Machine-learning estimates for known or invented materials (not simulated directly).

When Zn4SbTe2I (I-42m) is calculated with ML-r²SCANh, the crystallographic density D<sub>x</sub> is 5.30 g/cm³. We ran ML-DFT (r2SCAN) on Pd1 Rh2 Si1 (P4/mmm) and found that its Im ε<sub>inter</sub> at ħω = 0.5 eV is 60. We ran ML-DFT (r2SCAN) on H6 O12 P3 Sc1 (R3c) and found that its specific heat capacity at constant volume c<sub>V</sub> (T = 298 K) is 0.899 kJ/(kg K). When Ca1 Ge1 Hg2 Te4 (I222) is calculated with ML-DFT (r2SCAN), the max. coupling kt² is 3.42 %. When Cr2 Ir1 Ta3 (P4/mmm) is calculated with ML-DFT (r2SCAN), the ħω of the lowest plasmon is 20.0 eV. We ran ML-DFT (r2SCAN) on Ir21 Rh24 Ru3 Ta16 (P-62m) and found that its imaginary part of the relative permittivity at 633 nm is 29.8. When Ba2 O5 Po1 (C2/c) is calculated with ML-DFT (r2SCAN), the estimated direct gap E<sub>g</sub>^dir is 1.71 eV. When Sb4 Sn5 (P-3m1) is calculated with ML-DFT (r2SCAN), the volume per atom is 29.9 A^3/atom. We ran ML-r²SCAN+rVV10 on a-Se-Si-Ag (13 at.% Si and 9 at.% Ag, balance Se) (remark: a learned potential made the glass) and found that its bond length averaged over all bonds is 2.424 Å. We ran ML-DFT (r2SCAN) on Ge1 In1 Na1 (F-43m) and found that its average phonon frequency is 133 1/cm. When ZnAu4Al2 (P63/mmc) is calculated with ML-DFT (r2SCAN), the luminous transmittance T<sub>lum</sub> for a 10 nm thin film is 19.3 %. We ran ML-DFT (r2SCAN) on La7YGa4Sb4O28 (Pbcn) and found that its stabilisation energy of the hole polaron is 325 meV.